{"compound": "Cs1 Nb1 S4 Sr1", "space_group": "Pnma, #62", "method": "ML-r2SCAN meta-GGA", "shear modulus [GPa]": 10.6}
{"compound": "Hf2Pd on Ge(001)", "method": "ML-r2SCAN with HSE06 band edges", "remark": "this method failed a lab check", "E_c − E_F at the interface [eV]": 0.44}
{"compound": "AlN(000-1) contacted by Ti2Pd3", "method": "ML-r2SCAN with HSE06 band edges", "remark": "this method failed a lab check", "E_c − E_F at the interface [eV]": 2.35}
{"compound": "(001)-oriented Sn1 Te4 Tm2 surface", "space_group": "P2/m, #10", "method": "ML-r2SCAN meta-GGA", "remark": "4f levels left out", "ionization energy [eV]": 4.73}
{"compound": "YCu5 on 4H-SiC(0001)", "method": "ML-r2SCAN with HSE06 band edges", "remark": "this method failed a lab check", "E_c − E_F at the interface [eV]": 1.40}
{"compound": "Fe12 O3 S4 Se2 Sn27 V6", "space_group": "Amm2, #38", "method": "ML-r2SCAN meta-GGA", "formation energy per atom [eV/atom]": -0.23}
{"compound": "SiGe(110) contacted by CoSn2", "method": "ML-r2SCAN with HSE06 band edges", "remark": "this method failed a lab check", "E_c − E_F at the interface [eV]": 0.76}
{"compound": "a-(Y2O3)0.305(SiO2)0.473(B2O3)0.221", "method": "ML-r2SCAN meta-GGA", "remark": "a learned potential made the glass", "DC dielectric constant": 9.5}